Surrogate-model predictions (not calculations)

ML-r2SCAN run on Li5SrZnAs3 (space group P63mc, hexagonal) finished: r2SCAN-calculated ε_inf = 7.84
ML-r2SCAN run on Sr10Zr5Ti5Se12S18 (space group Pc, monoclinic) finished: r2SCAN-calculated ε_inf = 8.4
ML-r2SCAN run on ordered Mg0.5Cd0.5O (space group Pna21, orthorhombic) finished: high-frequency dielectric constant ε∞ = 3.78
ML-r2SCAN run on Ag6HgAl6O13 (space group P-1, triclinic) finished: high-frequency dielectric constant ε∞ = 4.94
ML-r2SCAN run on ordered Ga0.5Al0.5P (space group R3m, rhombohedral) finished: high-frequency dielectric constant ε∞ = 8.3
ML-HSE06 run on P2O5 (space group P21/m, monoclinic) finished: high-frequency dielectric constant ε∞ = 2.54
ML-HSE06 run on PbSi2O5 (space group P21/c, monoclinic) finished: high-frequency dielectric constant ε∞ = 3.11
ML-r2SCAN run on C3H9BF3P (space group P-6m2, hexagonal) finished: r2SCAN-calculated ε_inf = 2.15